Predictions of a model fitted to DFT for real and hypothetical materials (not simulated directly).

Formula  Space group  Theory  Remark  Result
Nd$_3$Al$_2$Ag$_5$Te$_{10}$  #166  ML-r2SCAN+rVV10 shifted to the HSE06 gap  4f levels left out  predicted absorption edge offset above E$_g$ 0.529 eV
ordered Rb$_{0.4}$K$_{0.6}$Cl  #12  ML-r2SCAN+rVV10  -  hole DOS effective mass 7.7 m₀
KCs2Br3  Immm  ML-r2SCAN shifted to the HSE06 gap+SOC  -  direct optical absorption coefficient α at λ = 589 nm 0.0 per μm
Y2GeO5  C2/c  ML-HSE06  -  refractive index 1.81
YZr$_3$TiMn$_2$Pd$_2$  #6  ML-r2SCAN  -  N(E$_F$) 0.79 per eV per atom
ordered SnTe$_{0.5}$Se$_{0.5}$  #6  ML-r2SCAN+rVV10  -  figure of merit ρ$_{0λ}$ 557 ×10⁻¹⁶ Ω m²
BaAu$_6$Al$_3$  #1  ML-r2SCAN  -  T$_{vis}$ of a 10 nm film 25.6 %
PrMg$_3$Bi$_3$  #148  ML-r2SCAN+rVV10 and r2SCAN  -  effective longitudinal optical phonon frequency 21.0 meV
Cs$_2$(OH)F  #11  ML-HSE06  -  predicted E$_g$ (direct) 5.60 eV
Zr3Co4Se  R-3m  ML-r2SCAN  -  interband imaginary permittivity ε″ at 3 eV 20.6
CdS$_{1-x}$Se$_x$ (x = 0.6875)/InAs$_{1-x}$P$_x$ (x = 0.625) heterojunction, strained to InP (001)  -  ML-HSE06+SOC  -  predicted band gap of InAs$_{0.375}$P$_{0.625}$ 0.97 eV
MgSc$_3$Al$_{13}$Ga$_{12}$  #57  ML-r2SCAN  -  Fermi-surface rms average of v$_F$ 7.12 ×10⁵ m/s